A fitted model's guesses for real and hypothetical materials (not first-principles results):

Q: What does ML-r2SCAN give for TlWO2(FSeO3)(SeO3) (Cmmm)?
A: The r2SCAN-BTE orientationally averaged lattice thermal conductivity at 300 K in the isotopically pure limit is 0.94 W m⁻¹ K⁻¹.

Q: What does ML-r2SCAN give for ZnAl2P2S (P3m1)?
A: The r2SCAN-BTE orientationally averaged lattice thermal conductivity at 300 K in the isotopically pure limit is 23.6 W m⁻¹ K⁻¹.

Q: What does ML-r2SCAN give for AgSn2SO8 (Cmmm) (at 300 K)?
A: The isotopically pure κph is 11.5 W m⁻¹ K⁻¹.

Q: What does ML-r2SCAN+rVV10 give for Cs4KSiBiAs2 (P21/m) (temperature: 300)?
A: The r2SCAN-BTE orientationally averaged lattice thermal conductivity at 300 K in the isotopically pure limit is 0.289 W m⁻¹ K⁻¹.

Q: What does ML-r2SCAN+rVV10 give for Na2LiNpBr6 (R3) (calculated at 300 K)?
A: The isotopically pure κph is 0.67 W m⁻¹ K⁻¹.

Q: What does ML-r2SCAN give for Cu2MgSnSe3Te (Cm)?
A: The r2SCAN-BTE orientationally averaged lattice thermal conductivity at 300 K in the isotopically pure limit is 5.0 W m⁻¹ K⁻¹.

Task: estimate the ML-r2SCAN result for Y6RuO12 (R-3) (calculated at 300 K).
Answer: isotopically pure κph 3.4 W m⁻¹ K⁻¹

Q: What does ML-r2SCAN give for CaHf4(AsO4)6 (R-3) (calculated at 300 K)?
A: The isotopically pure κph is 1.05 W m⁻¹ K⁻¹.

Q: What does ML-r2SCAN give for BaPbSn2(LuO3)4 (C2)?
A: The r2SCAN-BTE orientationally averaged lattice thermal conductivity at 300 K in the isotopically pure limit is 1.97 W m⁻¹ K⁻¹.

Q: What does ML-r2SCAN+U give for RaMnOsO6 (C2) (calculated at 300 K)?
A: The isotopically pure κph is 3.4 W m⁻¹ K⁻¹.

Q: What does ML-r2SCAN+rVV10 give for Mg2In3GaTe2S6 (Cc) (calculated at 300 K)?
A: The isotopically pure κph is 3.3 W m⁻¹ K⁻¹.

Q: What does ML-r2SCAN+U give for PbMn3O5 (Cmcm) (calculated at 300 K)?
A: The isotopically pure κph is 2.74 W m⁻¹ K⁻¹.

Task: estimate the ML-r2SCAN+rVV10 result for YB2H2BrO6 (Cmcm) (calculated at 300 K).
Answer: isotopically pure κph 4.1 W m⁻¹ K⁻¹

Q: What does ML-r2SCAN give for Li8NpO6 (R-3)?
A: The r2SCAN-BTE orientationally averaged lattice thermal conductivity at 300 K in the isotopically pure limit is 4.2 W m⁻¹ K⁻¹.

Task: estimate the ML-r2SCAN+rVV10 result for MgS2 (Pa-3).
Answer: r2SCAN-BTE orientationally averaged lattice thermal conductivity at 300 K in the isotopically pure limit 12.6 W m⁻¹ K⁻¹

Task: estimate the ML-r2SCAN result for Ra2ZrF8 (Pnma) (calculated at 300 K).
Answer: isotopically pure κph 1.11 W m⁻¹ K⁻¹

Q: What does ML-r2SCAN+rVV10 give for CdZn2Se3 (Cc) (temperature: 300)?
A: The r2SCAN-BTE orientationally averaged lattice thermal conductivity at 300 K in the isotopically pure limit is 6.2 W m⁻¹ K⁻¹.

Task: estimate the ML-r2SCAN+rVV10 result for InPS4 (I-4).
Answer: r2SCAN-BTE orientationally averaged lattice thermal conductivity at 300 K in the isotopically pure limit 3.8 W m⁻¹ K⁻¹

Task: estimate the ML-r2SCAN+rVV10 result for LaAlSe3 (P21/c).
Answer: r2SCAN-BTE orientationally averaged lattice thermal conductivity at 300 K in the isotopically pure limit 1.00 W m⁻¹ K⁻¹

Q: What does ML-r2SCAN+U give for Cr2SnO4 (Fddd) (at 300 K)?
A: The isotopically pure κph is 7.7 W m⁻¹ K⁻¹.

Q: What does ML-r2SCAN+rVV10 give for Ba12Ga2Te3Se14 (C2/c)?
A: The r2SCAN-BTE orientationally averaged lattice thermal conductivity at 300 K in the isotopically pure limit is 0.65 W m⁻¹ K⁻¹.

Q: What does ML-r2SCAN+rVV10 give for SnBS3 (P21/c) (calculated at 300 K)?
A: The isotopically pure κph is 0.74 W m⁻¹ K⁻¹.

Q: What does ML-r2SCAN+rVV10 give for MgSrZn2Se4 (I-42m)?
A: The r2SCAN-BTE orientationally averaged lattice thermal conductivity at 300 K in the isotopically pure limit is 2.15 W m⁻¹ K⁻¹.

Task: estimate the ML-r2SCAN+rVV10 result for MgAl2SO3 (P1) (calculated at 300 K).
Answer: isotopically pure κph 19.4 W m⁻¹ K⁻¹

Q: What does ML-r2SCAN give for In3GaS6 (I41/amd) (calculated at 300 K)?
A: The isotopically pure κph is 2.51 W m⁻¹ K⁻¹.

Task: estimate the ML-r2SCAN result for LiMgAlF6 (P1) (calculated at 300 K).
Answer: isotopically pure κph 5.8 W m⁻¹ K⁻¹

Q: What does ML-r2SCAN+rVV10 give for Mg3SbBO3 (P63/mmc) (calculated at 300 K)?
A: The isotopically pure κph is 4.2 W m⁻¹ K⁻¹.

Task: estimate the ML-r2SCAN result for LiHoO2 (Pna21) (at 300 K).
Answer: isotopically pure κph 6.6 W m⁻¹ K⁻¹

Q: What does ML-r2SCAN give for Hg3O(NO3)N (P-1) (at 300 K)?
A: The isotopically pure κph is 1.13 W m⁻¹ K⁻¹.

Task: estimate the ML-r2SCAN result for RbLaHgSe3 (Cmcm) (calculated at 300 K).
Answer: isotopically pure κph 0.69 W m⁻¹ K⁻¹

Task: estimate the ML-r2SCAN result for Y4N3F3 (I213) (at 300 K).
Answer: isotopically pure κph 3.4 W m⁻¹ K⁻¹

Q: What does ML-r2SCAN give for Ca3Hf2TiN6 (C2/m) (calculated at 300 K)?
A: The isotopically pure κph is 6.5 W m⁻¹ K⁻¹.